Predictions of a model fitted to DFT for known or invented materials (not calculations):

Crystal	Space group	Theory	vt [km s⁻¹]
Sn2IrAu8S7	No. 14	ML-r²SCAN	1.25